Output of a DFT surrogate for known or invented materials (not calculations)

[ML-r2SCAN meta-GGA] (110)-oriented ZnAl2GeN4 surface in Pmn2_1, No. 31: IP = 5.68 eV
[ML-r²SCAN with HSE06 band edges] La3In/CdSe(10-10) stack (remark: this method failed a lab check): n-SBH = -0.49 eV
[ML-r²SCAN+rVV10] ML ZrSe2/Tl(0001): ideal work of separation (unrelaxed) = 0.62 J/m^2
[ML-r2SCAN meta-GGA] (10-1)-oriented CaAl2SiO6 surface in P1, No. 1: IP = 6.51 eV
[ML-r2SCAN meta-GGA] La3Sn2Ir4Ru6 in C2/m, No. 12, neutral lanthanum monovacancy (V_La), La-rich conditions: formation energy = 4.55 eV
[ML-r²SCAN+rVV10 with HSE06 band edges] cubic LaSe(100) deposited on rhombohedral NaScO2(0001) (remark: this method failed a lab check): n-SBH = 3.32 eV
[ML-r²SCAN+D4] Ta2Ru6C in Fm-3m: shear elastic modulus = 167 GPa
[ML-r²SCAN+rVV10] MgSn4Sb2Te5 in Pmmn, No. 59: plasma energy ħω_p = 1.68 eV
[ML-r2SCAN meta-GGA] (114)-oriented Mg2Cu2SnGe surface in P-4m2, No. 115: work function φ = 4.16 eV
[ML-HSE06 hybrid DFT] (001)-oriented ScGaHfO5 surface in C2/m, No. 12, from the bulk band edges: IP = 7.64 eV
[ML-r²SCAN+rVV10] ZnW2 in P21/m, (201) surface: work function φ = 4.68 eV
[ML-r²SCAN with HSE06 band edges] Pd2Ga/InAlAs2(001) stack (remark: this method failed a lab check): n-SBH = 0.67 eV